trigonal Pt2CrO6 in P-31m by ML-r²SCAN -> predicted bandgap 0.00 eV
La5GaAg18Sb2 in P-6m2 by ML-r²SCAN -> predicted bandgap 0.00 eV
CrSb3C8N8H20F24 in P1 by ML-r2SCAN+rVV10 -> predicted bandgap 2.51 eV
monoclinic Zr3Sm2Ge4 in P2_1/c by ML-r²SCAN (remark: 4f levels left out) -> predicted bandgap 0.00 eV